Learned estimates of DFT results for real and hypothetical materials

Calculations on the (110) face of HfO2 (hafnium oxide) (Pbcn, orthorhombic) with ML-DFT-r2SCAN yield a position of filled surface states above the valence band edge of 0.43 eV.
With ML-r2SCAN+U, we obtain for the (110) surface of Cu3Sb4O6F6 (I-43m) a position of filled surface states above the valence band edge of 0.13 eV.
With ML-DFT-r2SCAN, we obtain for the (01-1) face of ZnS2O7 (P-1, triclinic) a position of filled surface states above the valence band edge of 0.6 eV.
Calculations on the (10-10) face of Ca4Zn3F14 (calcium zinc fluoride) (P-62m, hexagonal) with ML-DFT-r2SCAN yield a position of filled surface states above the valence band edge of 0.50 eV.
With ML-r2SCAN+U, we obtain for the (110) face of FeNb2O4 (iron niobium oxide) (I41/a, tetragonal) a position of filled surface states above the valence band edge of 0.17 eV.
Calculations on the (001) surface of KNaSeO4 (I-4) with ML-DFT-r2SCAN yield a position of filled surface states above the valence band edge of 0.24 eV.
With ML-DFT-r2SCAN, we obtain for the (001) face of CdLa2B10O19 (C2, monoclinic) a position of filled surface states above the valence band edge of 0.7 eV.
With ML-DFT-r2SCAN, we obtain for the (0001) surface of Sr2AcAlO5 (P63/mmc) a position of filled surface states above the valence band edge of 0.24 eV.
Calculations on the (100) face of ZnMnGa4Se8 (zinc manganese gallium selenide) (P-4, tetragonal) with ML-r2SCAN+rVV10 yield a position of filled surface states above the valence band edge of 0.7 eV.
Calculations on the (100) surface of Sr5B4O10F2 (C2/c) with ML-DFT-r2SCAN yield a position of filled surface states above the valence band edge of 0.32 eV.
With ML-DFT-r2SCAN, we obtain for the (001) surface of MgSnAs2 (I-42d) a position of filled surface states above the valence band edge of 0.25 eV.
With ML-DFT-r2SCAN, we obtain for the (100) surface of Ca2SrWO6 (I4/m) a position of filled surface states above the valence band edge of 0.54 eV.
Calculations on the (10-10) face of Na4TaNb3O12 (sodium tantalum niobium oxide) (R3, rhombohedral) with ML-DFT-r2SCAN yield a position of filled surface states above the valence band edge of 0.39 eV.
With ML-DFT-r2SCAN, we obtain for the (001) face of Cu[B(OH)4]F (P4/n, tetragonal) a position of filled surface states above the valence band edge of 0.13 eV.
With ML-DFT-r2SCAN, we obtain for the (110) face of HgGeN2 (Pna21, orthorhombic) a position of filled surface states above the valence band edge of 0.29 eV.
Calculations on the (0001) face of Co2FeAlO6 (cobalt iron aluminum oxide) (R-3, rhombohedral) with ML-r2SCAN+U yield a position of filled surface states above the valence band edge of 0.41 eV.
With ML-r2SCAN+rVV10, we obtain for the (001) surface of Cd2SbP2I (C2/c) a position of filled surface states above the valence band edge of 0.18 eV.
With ML-DFT-r2SCAN, we obtain for the (100) face of La2Sc3Al9N14 (lanthanum scandium aluminum nitride) (P4mm, tetragonal) a position of filled surface states above the valence band edge of 0.19 eV.
Calculations on the (010) face of Al2Te3 (aluminum telluride) (Cc, monoclinic) with ML-r2SCAN+rVV10 yield a position of filled surface states above the valence band edge of 0.18 eV.
With ML-r2SCAN+U, we obtain for the (10-14) surface of MgSiS3 (R-3) a position of filled surface states above the valence band edge of 0.41 eV.
With ML-r2SCAN+U, we obtain for the (110) face of NiGa2O4 (nickel gallium oxide) (Fd-3m, cubic) a position of filled surface states above the valence band edge of 0.8 eV.
Calculations on the (10-1) surface of Y2Hf2TiSe3O15 (C2/m) with ML-DFT-r2SCAN yield a position of filled surface states above the valence band edge of 0.31 eV.
With ML-DFT-r2SCAN, we obtain for the (01-11) face of SrZrV2O8 (strontium zirconium vanadium oxide) (P-3m1, trigonal) a position of filled surface states above the valence band edge of 0.39 eV.
Calculations on the (100) face of Sr3ZnSb2O9 (C2/c, monoclinic) with ML-DFT-r2SCAN yield a position of filled surface states above the valence band edge of 0.49 eV.
With ML-DFT-r2SCAN, we obtain for the (010) face of Sr2TaN3 (strontium tantalum nitride) (Cmce, orthorhombic) a position of filled surface states above the valence band edge of 0.15 eV.
Calculations on the (100) face of Fe2MoO6 (iron molybdenum oxide) (P42/mnm, tetragonal) with ML-DFT-r2SCAN yield a position of filled surface states above the valence band edge of 0.21 eV.
Calculations on the (100) face of BaMgCrF7 (barium magnesium chromium fluoride) (P21/c, monoclinic) with ML-r2SCAN+U yield a position of filled surface states above the valence band edge of 0.31 eV.
With ML-DFT-r2SCAN, we obtain for the (101) face of HgSbO2Br (C2/m, monoclinic) a position of filled surface states above the valence band edge of 0.12 eV.
With ML-DFT-r2SCAN, we obtain for the (101) face of La2CrN4 (lanthanum chromium nitride) (Pnma, orthorhombic) a position of filled surface states above the valence band edge of 0.26 eV.
With ML-r2SCAN+U, we obtain for the (010) face of LaFe2O5 (lanthanum iron oxide) (Pbam, orthorhombic) a position of filled surface states above the valence band edge of 0.36 eV.
With ML-DFT-r2SCAN, we obtain for the (110) face of Ba9Ra6In5C15O45 (P-1, triclinic) a position of filled surface states above the valence band edge of 0.20 eV.
Calculations on the (010) surface of Mn3OF6 (P1) with ML-r2SCAN+U yield a position of filled surface states above the valence band edge of 0.17 eV.